Within ML-r²SCAN+rVV10, the MgWO4(010)–CuAu(101) interface (remark: this method failed a lab check) is found to have a work of separation of 0.59 J/m².

the N-terminated tungsten carbide-type TaN(0001)–Mg(0001) interface was studied in ML-r²SCAN+rVV10 (remark: this method failed a lab check), where its work of separation equals 3.94 J/m².

the Ca-terminated CaZrO3(010)–Cu(001) interface was studied in ML-r²SCAN+rVV10 (remark: this method failed a lab check), where its work of separation equals 1.09 J/m².

the Al2SiO5(101)–Sn(100) interface was studied in ML-r²SCAN+rVV10 (remark: this method failed a lab check), where its work of separation equals 0.43 J/m².

Within ML-r²SCAN+rVV10, Au(001) on WSi-ended W5Si3(110) (W5Si3 structure) (remark: this method failed a lab check) is found to have a work of separation of 3.44 J/m².

the YSi(010)–Cu3Au(111) interface was studied in ML-r²SCAN+rVV10 (remark: this method failed a lab check), where its work of separation equals 2.35 J/m².

the CoSi2(111)–Na(110) interface was studied in ML-r²SCAN+rVV10 (remark: this method failed a lab check), where its work of separation equals 1.71 J/m².

Within ML-r²SCAN+rVV10, CuZn(110) on ZrO2(001) (tetragonal zirconia structure) (remark: this method failed a lab check) is found to have a work of separation of 0.77 J/m².

the VN(001)–Al3Sc(111) interface was studied in ML-r²SCAN+rVV10 (remark: this method failed a lab check), where its work of separation equals 1.66 J/m².

Os(0001) on WO2(111) (tugarinovite structure) was studied in ML-r²SCAN+rVV10 (remark: this method failed a lab check), where its work of separation equals 2.37 J/m².

Within ML-r²SCAN+rVV10, the BaO-terminated BaZrO3(001)–Os(0001) interface (remark: this method failed a lab check) is found to have a work of separation of 0.77 J/m².

the RuSi(110)–Ag(001) interface was studied in ML-r²SCAN+rVV10 (remark: this method failed a lab check), where its work of separation equals 2.31 J/m².

Within ML-r²SCAN+rVV10, the brookite-type TiO2(001)–CuZn(110) interface (remark: this method failed a lab check) is found to have a work of separation of 0.85 J/m².

Ta(110) on BaF2(111) (fluorite structure) was studied in ML-r²SCAN+rVV10 (remark: this method failed a lab check), where its work of separation equals 0.71 J/m².

Within ML-r²SCAN+rVV10, the Sr2TiO4(001)–Sr(111) interface (remark: this method failed a lab check) is found to have a work of separation of 0.95 J/m².

Within ML-r²SCAN+rVV10, the Nb2C(01−12)–CuZn(110) interface (remark: this method failed a lab check) is found to have a work of separation of 3.11 J/m².

the Ti-terminated Ti2AlC(0001)–Zn(0001) interface was studied in ML-r²SCAN+rVV10 (remark: this method failed a lab check), where its work of separation equals 3.52 J/m².

the ReB2(11−20)–V(110) interface was studied in ML-r²SCAN+rVV10 (remark: this method failed a lab check), where its work of separation equals 6.03 J/m².

Within ML-r²SCAN+rVV10, the ScN(001)–Cu(001) interface (remark: this method failed a lab check) is found to have a work of separation of 1.58 J/m².

Within ML-r²SCAN+rVV10, the TiC(001)–Au(111) interface (remark: this method failed a lab check) is found to have a work of separation of 1.84 J/m².

the PtSi(111)–Ga(010) interface was studied in ML-r²SCAN+rVV10 (remark: this method failed a lab check), where its work of separation equals 2.18 J/m².

the BaO-terminated BaSnO3(001)–V(110) interface was studied in ML-r²SCAN+rVV10 (remark: this method failed a lab check), where its work of separation equals 1.33 J/m².

Within ML-r²SCAN+rVV10, the Y2O3(110)–Sr(111) interface (remark: this method failed a lab check) is found to have a work of separation of 0.91 J/m².

Within ML-r²SCAN+rVV10, In(101) on HfGeO4(112) (scheelite structure) (remark: this method failed a lab check) is found to have a work of separation of 1.27 J/m².